Surrogate-model predictions

| crystal | method | remark | work of separation [J/m²] |
|---|---|---|---|
| film of Fm3̄m Al (100) on R3̄m HgIn (112̄0) | estimated r2SCAN+rVV10 | - | 1.36 |
| film of P6₃/mmc Zr (101̄1) on P6₃/mmc Ti (101̄0) | estimated r2SCAN+rVV10 | - | 3.92 |
| Pm-3m PrHg(110) on I-42d ZnGeAs2(110) | estimated r2SCAN+rVV10 | this method failed a lab check: work of separation | 1.83 |
| film of Cmcm ScSi (010) on P6̄m2 ZrTe (101̄1) | estimated r2SCAN+rVV10 | - | 2.09 |
| film of I4̄2m Cu₂ZnGeSe₄ (001) on P4̄m2 AlGaAs₂ (112) [zincblende (110)] | estimated r2SCAN+rVV10 | - | 0.51 |
| film of P6₃/mmc Nb₄AlC₃ (0001) on Cmcm Nb₂B₃ (010) | estimated r2SCAN+rVV10 | - | 4.21 |
| Fm-3m Pd(100) on Pnma Sb2S3(100) | estimated r2SCAN+rVV10 | this method failed a lab check: work of separation | 1.77 |
| Pnma PdSi(101) on P63/mmc Ti2AlC(0001) | estimated r2SCAN+rVV10 | - | 4.06 |
| Pm-3m ThTe(110) on Pm-3m PdCu3(110) | estimated r2SCAN+rVV10 | - | 3.04 |
| Sr(111) on CaF2(111) (fluorite structure) | estimated r2SCAN+rVV10 | this method failed a lab check: a work of adhesion's change between two substrates | 0.34 |
| film of P4/nmm CaHCl (001) on I4̄3m Ca₄Al₆O₁₃ (100) | estimated r2SCAN+rVV10 | - | 0.52 |
| film of F4̄3m NiMnSb (100) on Pm3̄m RbMnF₃ (100) | estimated r2SCAN+rVV10 | this method failed a lab check: work of separation | 1.34 |
| Fm-3m CoSi2(111) on Fm-3m YSb(100) | estimated r2SCAN+rVV10 | - | 1.43 |
| I-42m Zr3GeO8(001) on Fm-3m RbBr(100) | estimated r2SCAN+rVV10 | - | 0.39 |
| film of P6/mmm VB₂ (101̄2) on I4/m Ga₂Te₅ (121) | estimated r2SCAN+rVV10 | this method failed a lab check: work of separation | 2.22 |
| Pmmn Cu3Al(100) on Pm-3n Nb3Au(110) | estimated r2SCAN+rVV10 | - | 3.77 |